1. cobalt-yttrium-silicon metallic glass (63 at.% Co, 14 at.% Y and 23 at.% Si): ML-r2SCAN (remark: a learned potential made the glass) energy of formation from the elements -0.22 eV per atom
2. amorphous Ge-doped Ga₂O₃ (18 cation % Ge): ML-r²SCAN+rVV10 (remark: a learned potential made the glass) energy of formation from the elements -1.94 eV per atom
3. amorphous Ti65Mo16Zr16Si3 oxide: ML-r²SCAN+rVV10 (remark: a learned potential made the glass) energy of formation from the elements -3.16 eV per atom
4. a-Si₂₆.₉B₁₄.₅O₂₅.₂N₃₃.₄: ML-r²SCAN+rVV10 (remark: a learned potential made the glass) energy of formation from the elements -1.69 eV per atom
5. amorphous silver-germanium-arsenic-antimony (20 at.% Ag, 4 at.% Ge, 73 at.% As and 3 at.% Sb): ML-r²SCAN+rVV10 (remark: a learned potential made the glass) energy of formation from the elements 0.14 eV per atom
6. amorphous Fe67Co10B16Hf7: ML-r2SCAN (remark: a learned potential made the glass) energy of formation from the elements 0.01 eV per atom
7. a-Si-Y-Al-O (cation ratio Si:Y:Al = 73:18:9): ML-r²SCAN+rVV10 (remark: a learned potential made the glass) energy of formation from the elements -3.14 eV per atom
8. a-B₂₈.₁Al₁₈O₂₃.₇N₃₀.₂: ML-r²SCAN+rVV10 (remark: a learned potential made the glass) energy of formation from the elements -1.78 eV per atom
9. amorphous gallium-antimony-tellurium (29 at.% Ga, 47 at.% Sb and 24 at.% Te): ML-r²SCAN+rVV10 (remark: a learned potential made the glass) energy of formation from the elements -0.04 eV per atom
10. amorphous La16P11S41Se32: ML-r²SCAN+rVV10 (remark: a learned potential made the glass) energy of formation from the elements -0.76 eV per atom
11. a-Y-Si-B-O (cation ratio Y:Si:B = 41:30:29): ML-r²SCAN+rVV10 (remark: a learned potential made the glass) energy of formation from the elements -3.25 eV per atom
12. a-Si-B-Na-O (cation ratio Si:B:Na = 72:14:14): ML-r²SCAN+rVV10 (remark: a learned potential made the glass) energy of formation from the elements -2.86 eV per atom
13. a-Sr-Ta-Al-O (cation ratio Sr:Ta:Al = 60:21:19): ML-r²SCAN+rVV10 (remark: a learned potential made the glass) energy of formation from the elements -3.25 eV per atom
14. amorphous As23Sn7Te50Se20: ML-r²SCAN+rVV10 (remark: a learned potential made the glass) energy of formation from the elements 0.03 eV per atom
15. amorphous Ni73Si27 oxynitride with 50% N: ML-r²SCAN+rVV10 (remark: a learned potential made the glass) energy of formation from the elements -1.08 eV per atom
16. a-Al-Si-B-O (cation ratio Al:Si:B = 65:18:17): ML-r²SCAN+rVV10 (remark: a learned potential made the glass) energy of formation from the elements -3.03 eV per atom